Hf9Nb3Zn4Ga2Ni4B2 (R3m); ML-r2SCAN; plasma frequency: 1.76 eV
SrSe2Pt3 (P6/mmm); ML-r2SCAN; plasma frequency: 3.77 eV
PrAlGe (praseodymium aluminum germanide) (I4_1md); ML-r2SCAN; plasma frequency: 1.48 eV
Co3ZnB2 (cobalt zinc boride) (C2/m); ML-r2SCAN; plasma frequency: 2.65 eV
Ti2Te3AsPt6 (I4mm); ML-r²SCAN+rVV10, from the Fermi surface; ⟨ωp⟩: 3.08 eV
Hf-Mn-Cu compound Hf3Mn2Cu (P4/mmm); ML-r2SCAN; plasma frequency: 4.11 eV
TiFeCu3 (Imm2); ML-r2SCAN; plasma frequency: 3.31 eV
HfFe2Al5 (I4/mmm); ML-r2SCAN; plasma frequency: 3.37 eV
HfZrTaCo2Pd (Pmm2); ML-r2SCAN; plasma frequency: 2.62 eV
NbIrPdO (I-4m2); ML-r2SCAN; plasma frequency: 3.68 eV
Zr2Bi2N (zirconium bismuth nitride) (P-3m1); ML-r2SCAN; plasma frequency: 5.02 eV
Ga3Ru3PdSi2 (gallium ruthenium palladium silicide) (P-62m); ML-r2SCAN; plasma frequency: 3.67 eV